formula & space group & case & theory & remark & result \\
\hline
Sn & I4₁/amd, no. 141 & isolated Fe impurity & ML-r2SCAN meta-GGA & - & E_sol relative to the pure solute element 1.41 eV \\
sodium tantalum oxide Na₇Ta₅O₁₆ & P1, no. 1 & - & ML-r²SCAN+U & without LO-TO splitting & maximum zone-center phonon frequency (no LO-TO splitting) 924 cm⁻¹ \\
a-Ta₀.₈₈Sr₀.₁₂O₂.₃₂ & - & - & ML-r2SCAN meta-GGA & a learned potential made the glass & static k value 18.4 \\
PdMo2 & Fd-3m & (311) surface & ML-BEEF-vdW, on RPBE's structures & - & adsorption energy ΔE_ads of CO calculated with the BEEF-vdW functional -1.91 eV \\
LiSr₂Mg₂ScN₄ & P2₁/c, no. 14 & - & ML-r²SCANh & without LO-TO splitting & maximum zone-center phonon frequency (no LO-TO splitting) 678 cm⁻¹ \\
silver aluminum silicide Ag₂Al₃Si₃ & P2₁/c, no. 14 & paired Al-on-Si and Si-on-Al antisites, charge: 0 & ML-r2SCAN meta-GGA & - & formation energy of a pair of neighbouring anti-site defects 0.36 eV \\
strontium cerium thorium phosphide Sr₃Ce₂ThP₆ & C2/m, no. 12 & (001) surface & ML-r²SCAN+rVV10 & - & specific surface energy 1.03 J/m² \\
La₅HfTiV₁₄Zn₁₄ & P4̄m2, no. 115 & - & ML-r2SCAN meta-GGA & - & estimated energy band gap 0.00 eV \\
WC(112̄0) [P6̄m2] with a VN(100) [Fm3̄m] overlayer & - & - & ML-r²SCAN+rVV10 & this method failed a lab check & work of separation 3.29 J/m² \\
YGa2 on ZnTe(001) & - & - & ML-r2SCAN meta-GGA & - & interface energy per unit area 0.00 J/m² \\
SeI & P-3m1 & (0001) surface & ML-r²SCAN+D4 & - & specific surface energy 0.11 J/m² \\
C₄H₄ClCuN₂Se & P1̄, no. 2 & - & ML-r²SCAN+rVV10 & - & bulk modulus B 17.6 GPa \\